Ti₂Mo₅ (space group R-3m, #166); ML-r2SCAN; interband ε2 (0.5 eV): 101
ZrGa₂ (space group Cmmm, #65); ML-r2SCAN; interband ε2 (0.5 eV): 44.7